ML-r²SCAN+rVV10 gives InIS (#186) (for T = 300 K) a lattice thermal conductivity of 1.96 W/(m K).